ML estimates for real and hypothetical materials:

formula  space group  case  method  remark  result
InSiTe3  C2/m  Ru_{Te}, in the growth that favours it most  ML-r2SCAN+rVV10 with HSE06 band edges  further charges may be stable  defect formation energy at mid-gap 3.16 eV
Ca4OSb2  I4/mmm  Sb_{i}, in the growth that favours it most  ML-r2SCAN+rVV10 with HSE06 band edges  further charges may be stable  defect formation energy at mid-gap 2.67 eV
LaMn2NaO6  Pmma  N_{O}  an ML model of the study of a defect (r2SCAN, against HSE06's band edges, with one trapped carrier's self-interaction removed)  further charges may be stable  mid-gap defect formation energy in the most favourable chemical-potential limit 3.48 eV
O2SbZn  Pnma  V_{O}, in the growth that favours it most  ML-r2SCAN+rVV10 with HSE06 band edges  further charges may be stable  defect formation energy at mid-gap 1.15 eV
GeS2  I41/acd  Al on S's site, in the growth that favours it most  ML-r2SCAN+rVV10 with HSE06 band edges  further charges may be stable  defect formation energy at mid-gap 2.92 eV
CdTe3Zn2  Cc  F_{Te}  an ML model of the study of a defect (r2SCAN+rVV10, against HSE06's band edges)  further charges may be stable  mid-gap defect formation energy in the most favourable chemical-potential limit 1.68 eV
pucherite (BiO4V)  -  Bi_{i}, in the growth that favours it most  ML-r2SCAN with HSE06 band edges  further charges may be stable  defect formation energy at mid-gap 0.58 eV
ordered CsTe0.75Se0.25  Pbam  H_{i}  an ML model of the study of a defect (r2SCAN+rVV10, against HSE06's band edges)  further charges may be stable  mid-gap defect formation energy in the most favourable chemical-potential limit 0.98 eV